# Output of a DFT surrogate for known or invented materials

When tetragonal Rh12Fe3Ti (space group P4/mmm) is calculated with ML-r²SCAN, the heat of formation is -0.2 eV/atom.
We ran ML-r²SCAN+rVV10 on the orthorhombic FeBSe3(121) surface (space group Pnma) and found that its surface formation energy is 0.3 J m-2.
We ran ML-HSE06+SOC on the In0.4375Ga0.5625As/InAs0.1875P0.8125 heterojunction on a (001) GaAs substrate (remark: this method failed a lab check) and found that its valence band discontinuity ΔEv (positive if higher in the first layer) is 0.3 eV.
When MnCa2F6 (space group C2/c) is calculated with ML-r²SCAN+U, the effective mass of a hole (m*h) is 18 m_e.
When orthorhombic dineodymium tritelluride (space group Pnma) is calculated with ML-r²SCAN (remark: 4f levels left out), the estimated VBM–CBM gap is 0.3 eV.
When the SnHf/ZrO2 interface is calculated with ML-r²SCAN (remark: a learned potential made the glass), the work per unit area to separate the interface without relaxation is 2.0 J m-2.
When the trigonal potassium germanium fluoride(01-11) surface (from the bulk band edges) is calculated with ML-HSE06, the ionization energy is 10.6 eV.
We ran ML-r²SCAN on the crystalline Ir3NiN4/Al2O3 interface (remark: a learned potential made the glass) and found that its work per unit area to separate the interface without relaxation is 1.3 J m-2.
We ran ML-r²SCAN on Li in the Au matrix (T = 700 K) and found that its grain boundary segregation free energy is -0.1 eV.
When a-As19Ge7Se59Te15 is calculated with an ML model of a learned potential, the density ρ is 4.4 g/cm³.
We ran ML-r²SCAN+rVV10 on a neutral Se vacancy in BaZrSe3 (space group P63/mmc) (Se-rich) and found that its energy of formation is 1.8 eV.
When monoclinic strontium magnesium tungstate (space group C2/m) is calculated with ML-r²SCAN, the clamped-ion dielectric permittivity ε(∞) is 4.1.
When Mg on Cu's site in CuC2N3 (space group Cmcm) is calculated with ML-HSE06 (remark: further charges may be stable), the (0/1+) level relative to the valence band maximum is 3.1 eV.
When monoclinic Rh2NbZr6 (space group C2/m) is calculated with ML-r²SCAN, the ωp is 3.4 eV.
We ran ML-r²SCAN with HSE06's shift on a-Ge66Se21Te13 (remark: a learned potential made the glass; this method failed a lab check) and found that its estimated Tauc optical gap is 0.4 eV.
We ran ML-r²SCAN on trigonal GaMg10GeN9 (space group P-3m1) and found that its electron effective mass is 0.24 m_e.